Properties predicted by machine learning for possibly hypothetical materials (not calculations)

ZnGa₄ [I4/mmm] | ML-r2SCAN meta-GGA | average sound speed v_avg: 1.54 km s⁻¹
Sr₃In₃AgBi₄P₂ [Pmmn] | ML-r2SCAN meta-GGA | average sound speed v_avg: 1.93 km s⁻¹
K₂MnO₄ [Pnma] | ML-r2SCAN+U | average sound speed v_avg: 2.58 km s⁻¹
VSi [Cmcm] | ML-r2SCAN meta-GGA | average sound speed v_avg: 5.26 km s⁻¹
AlCuNi₅SnSb₂ [P4/nmm] | ML-r2SCAN meta-GGA | average sound speed v_avg: 2.57 km s⁻¹
Y4TiSbSe2 [P2/m] | ML-r2SCAN+rVV10 | average sound speed v_avg: 3.05 km s⁻¹
Ti₂CoGe [P2₁/m] | ML-r2SCAN meta-GGA | average sound speed v_avg: 3.43 km s⁻¹
Ba₆PtSe₅ [C2/m] | ML-r2SCAN+rVV10 | average sound speed v_avg: 2.25 km s⁻¹
Ga₂CoAl [F-43m] | ML-r2SCAN meta-GGA | average sound speed v_avg: 3.07 km s⁻¹
Sr2BiAl7 [P-4m2] | ML-r2SCAN meta-GGA | average sound speed v_avg: 2.85 km s⁻¹
Pd₂Pt₈Sb [C2/m] | ML-r2SCAN meta-GGA | average sound speed v_avg: 1.84 km s⁻¹
Co₂Al₅ [P6₃/mmc] | ML-r2SCAN meta-GGA | average sound speed v_avg: 5.17 km s⁻¹
Ba2AgAl [R3m] | ML-r2SCAN+rVV10 | average sound speed v_avg: 1.32 km s⁻¹
SrCaRu₂O₈ [P-3m1] | ML-r2SCAN meta-GGA | average sound speed v_avg: 2.08 km s⁻¹
FrCoTaO₂F₄ [C2] | ML-r2SCAN+U | average sound speed v_avg: 2.22 km s⁻¹
Hf2TiC3 [Immm] | ML-r2SCAN meta-GGA | average sound speed v_avg: 4.75 km s⁻¹
Zr₂ScAl₃FeSb₆ [P3₁21] | ML-r2SCAN+rVV10 | average sound speed v_avg: 3.20 km s⁻¹
SmTc4Pd8 [Amm2] | ML-r2SCAN meta-GGA | average sound speed v_avg: 2.71 km s⁻¹
Sc₅Ga₂₄ [I-43m] | ML-r2SCAN meta-GGA | average sound speed v_avg: 2.37 km s⁻¹
Ta₃NiSe₁₃S [R-3m] | ML-r2SCAN+rVV10 | average sound speed v_avg: 1.76 km s⁻¹
ZnGeSbAs [R3m] | ML-r2SCAN+rVV10 | average sound speed v_avg: 2.71 km s⁻¹
Er3CoGe3 [C2/m] | ML-r2SCAN meta-GGA | average sound speed v_avg: 2.91 km s⁻¹
GaAs3O9 [C2/c] | ML-r2SCAN meta-GGA | average sound speed v_avg: 3.26 km s⁻¹
Ta₄CrSi₃ [I4/mcm] | ML-r2SCAN meta-GGA | average sound speed v_avg: 3.57 km s⁻¹